Crystal; Symmetry; Case; Theory; Remark; Result
cubic K2O(110)/orthorhombic W2C(101) junction; -; -; ML-r2SCAN+rVV10; this method failed a lab check; work of separation 2.33 J m⁻²
a-Zr-Ta-O (cation ratio Zr:Ta = 79:21); -; -; ML-r2SCAN+rVV10; a learned potential made the glass; tensile modulus 131 GPa
TaLu on amorphous HfSiO4; -; -; ML-r²SCAN; "a learned potential made the glass; this method failed a lab check"; effective workfunction Φ_eff 3.74 eV
LaSbO4; Cmc21, No. 36; (100) face; an ML model of the study of adsorption in HSE06 (starting from r2SCAN's structures); -; HSE06-calculated hydrogen adsorption energy ΔE_H -0.53 eV